Properties predicted by machine learning for real and hypothetical materials (not first-principles results).

| compound | space group | system | functional | formation energy [eV] |
|---|---|---|---|---|
| scandium copper manganese sulfide (Sc₂CuMnS₅) | Cmc2₁ | neutral vacant Sc site (Va_Sc), Sc-rich conditions | ML-r2SCAN | 6.49 |
| Ta-W compound Ta₃W | Immm | neutral vacant Ta site (Va_Ta), Ta-rich conditions | ML-r2SCAN | 3.55 |
| strontium hafnium aluminum carbide (SrHf₆Al₂C₇) | P6̄ | neutral vacant Al site (Va_Al), Al-rich conditions | ML-r2SCAN | 2.18 |
| neodymium titanium niobium oxide (NdTiNbO₆) | P2₁/c | neutral vacant O site (Va_O), O-rich conditions | ML-r2SCAN | 5.85 |
| cesium tin selenide (Cs₂SnSe₃) | Cc | neutral vacant Se site (Va_Se), Se-rich conditions | ML-r²SCAN+rVV10 | 1.25 |
| iridium selenide (IrSe₂) | P4₂/mnm | neutral vacant Ir site (Va_Ir), Ir-rich conditions | ML-r2SCAN | 1.23 |
| FeO₄Pt₄ | I4/mmm | neutral vacant O site (Va_O), O-rich conditions | ML-r2SCAN | 2.41 |
| La3CBi | Pm-3m | neutral C vacancy, C-rich | ML-LDA | 0.72 |
| yttrium gallium oxide (YGaO₃) | R3̄c | neutral vacant Ga site (Va_Ga), Ga-rich conditions | ML-r2SCAN | 8.99 |
| Ge₃B₂N₆ | I4̄3m | neutral vacant N site (Va_N), N-rich conditions | ML-r2SCAN | 2.94 |
| Ba24NbMo7O48 | P1 | neutral Mo vacancy, Mo-rich | ML-r2SCAN | 11.76 |
| Li₂V₂Si₂O₉ | Pbcn | neutral vacant O site (Va_O), O-rich conditions | ML-r²SCAN+U | 3.91 |